Machine-learning estimates for materials that may not exist

With ML-r²SCAN, we obtain for amorphous 74.2SiO2-13.2B2O3-8.2Y2O3-4.4Al2O3 (mol%) (remark: a learned potential made the glass) a static relative permittivity of 5.45.
Calculations on LiBSe2 (space group #9) with ML-r²SCAN yield an estimated bandgap energy of 2.23 eV.
With an ML model of a dielectric-dependent hybrid + spin-orbit coupling, we obtain for SrHfO3/PbHf0.25Ge0.75O3 on LaScO3(001) (remark: this method failed a lab check) a barrier height for electrons going from SrHfO3 to PbHf0.25Ge0.75O3 of -2.31 eV.
Calculations on Y6Ga5(0 1 0) (space group #71) with ML-RPBE yield a H adsorption energy (RPBE) of -0.82 eV.
Calculations on Zr6Al2O(1 1 0) (space group #225) with ML-r²SCAN yield an E_vac − E_F of 3.39 eV.
Calculations on a PdZn contact to GaN(0001) with ML-r2SCAN with HSE06 band edges (remark: this method failed a lab check) yield a φ_Bn of 1.23 eV.
Calculations on MgHfCoRh (space group #216) with ML-r²SCAN yield a room-temperature resistivity of 11.1 micro-ohm cm.
Calculations on Sc4AsS2(0 1 1) (space group #63) with ML-r2SCAN+rVV10 yield a γ_surf of 1.24 J/m^2.
Calculations on InAs/Zn0.3125Mg0.6875Se0.4375Te0.5625 on a (001) GaSb substrate with ML-HSE06 + spin-orbit coupling (remark: this method failed a lab check) yield a barrier height for electrons going from InAs to Zn0.3125Mg0.6875Se0.4375Te0.5625 of 1.42 eV.
Calculations on the TiTe2(0001) [P-3m1]/BaSnO3(110) [Pm-3m] interface with ML-r2SCAN+rVV10 (remark: this method failed a lab check) yield an ideal work of separation of 0.34 J/m^2.
Calculations on an O-site vacancy in cadmium metagermanate (space group #62) with ML-DD-RSH-CAM (remark: further charges may be stable) yield a (0/-1) CTL above the VBM of 4.02 eV.
With ML-r2SCAN+rVV10, we obtain for amorphous Al55Ti30La15 oxide (remark: a learned potential made the glass) an elastic modulus of 124 GPa.